Machine-learning estimates, not calculations

compound & theory & remark & work of separation per unit area [J m-2] \\
\hline
P3121 IrGe4(10-11) on P42/ncm AuI(001) & ML-estimated r2SCAN+rVV10 & this method failed a lab check: work of separation & 0.31 \\